Compound, Symmetry, Method, Cl adsorption energy (r2SCAN) [eV]
(017) Mo3Ti surface, Immm, ML-DFT (r2SCAN), -2.50